Estimates only: a machine-learned model predicted what each named method would give, and no value below is a calculation or measurement. Some random noise has been added.

Surrogate r2SCAN predicts the relaxed separation work for the Pb(001)/molybdenum disilicide-type WSi2(110) interface after the addition of B at 1/3 monolayer coverage (remark: not checked against measurements) to be 1.20 J/m2.
The surrogate r2SCAN work of separation (relaxed, with the impurity staying on whichever surface gives the lower energy) for Tl(0001) in contact with B-ended W2B(001) (CuAl2 structure) across an interface containing Cl at 1 monolayer coverage (remark: not checked against measurements) is 0.0 J/m2.
The surrogate r2SCAN+rVV10 functional places the relaxed film-substrate work of separation for the RuAl(110)-on-Sr-ended orthorhombic perovskite-type SrHfO3(101) interface carrying F at 0.45 monolayer coverage (remark: this method failed a lab check: a work of adhesion's change between two substrates) at about 1.4 J/m2.
The predicted relaxed work of separation for TiAl(101) on rhombohedral trifluoride-type AlF3(01-12) with 1/3 ML of Mg trapped beneath the film (remark: this method failed a lab check: a work of adhesion's change between two substrates), using surrogate r2SCAN+rVV10, is about 0.94 J/m².
Within the surrogate r2SCAN approximation, the relaxed work of separation (impurity left on the energetically preferred surface) for the Li(110)/Ta2C(0001) (anti-CdI2 structure) interface with N at 3.7 atoms per nm² (remark: not checked against measurements) takes the value 2.8 J/m².
Surrogate r2SCAN+rVV10 | a film of Sn(100) on Mo-ended CuAl2-type Mo2B(001) with 2.7e14 C atoms per square centimetre at the interface (remark: this method has passed no lab check, and failed one on pairs that react) | relaxed adhesion energy (work per area to split the interface, minimized over which surface keeps the impurity) | 2.6 J/m²
With the surrogate r2SCAN functional, the film-substrate work of separation (including relaxation, with the impurity remaining on the surface where it is more stable) for W(110) on cubic perovskite-type SrMoO3(110) with P at 0.33 monolayer coverage trapped beneath the film (remark: not checked against measurements) works out to about 0.86 J/m2.
Turning to fluorite-type CoSi2(111) covered first with a sheet density of 2.5e14 F atoms per cm² and then with Bi(0001) (remark: this method has passed no lab check, and failed one on pairs that react), the surrogate r2SCAN+rVV10 relaxed work of separation (impurity left on the energetically preferred surface) amounts to 0.8 J/m2.
The interfacial work of separation (both surfaces relaxed, impurity retained by the one that binds it more strongly) that surrogate r2SCAN+rVV10 assigns to the interface between Ag(111) and B-ended aluminium diboride-type VB2(0001) containing 13.0 H atoms per square nanometre (remark: this method has passed no lab check, and failed one on pairs that react) is about 0.7 J/m².
Property: impurity-modified work of separation; system: an interface holding 5.8 atoms of H per square nanometre between Pt(001) and PtCoO2(11-20) (delafossite structure) (remark: not checked against measurements); surrogate r2SCAN value: about 1.7 J/m2.
Q: What is the surrogate r2SCAN work of separation (relaxed, with the impurity staying on whichever surface gives the lower energy) for W(110) bonded to TaN-ended ε-Fe2N-type Ta2N(10-11) with 1.1e15 atoms/cm² of S in between (remark: not checked against measurements)? A: 1.3 J/m².
Property: relaxed work of separation; system: a film of Cu(001) on VN(110) (rock salt structure) with Ti at 2.8 atoms per nm² at the interface (remark: not checked against measurements); surrogate r2SCAN value: 2.7 J/m2.
Next is the Os(0001)/PtCoO2(01-12) (delafossite structure) interface after the addition of S at an areal density of 7.2 nm^-2 (remark: this method has passed no lab check, and failed one on pairs that react), where surrogate r2SCAN+rVV10 puts the work of separation at about 0.6 J/m².
Note that the surrogate r2SCAN+rVV10 relaxed adhesion energy (work per area to split the interface, minimized over which surface keeps the impurity) for an interface holding H at a coverage of 3/4 ML between Ir(111) and baddeleyite-type ZrO2(001) (remark: this method failed a lab check: a work of adhesion's change between two substrates) is 1.0 J/m2.
For TiN(001) on CaF2(110) (fluorite structure) with 1/4 ML of N trapped beneath the film (remark: not checked against measurements), the surrogate r2SCAN work of separation (relaxed separated slabs minus the joined interface, per unit area, with the impurity on its preferred side) is 0.6 J/m².
Going by surrogate r2SCAN+rVV10, the relaxed adhesion energy (work per area to split the interface, minimized over which surface keeps the impurity) for the Al3Sc(111)/delafossite-type PtCoO2(01-12) junction incorporating 2/3 ML of N (remark: this method has passed no lab check, and failed one on pairs that react) should be 3.01 J/m².
The short answer is that the surrogate r2SCAN film-substrate work of separation (including relaxation, with the impurity remaining on the surface where it is more stable) for the Cr(110)/rock salt-type NbN(001) stack with an amount of C equivalent to 0.10 ML between the layers (remark: not checked against measurements) is about 2.6 J/m².
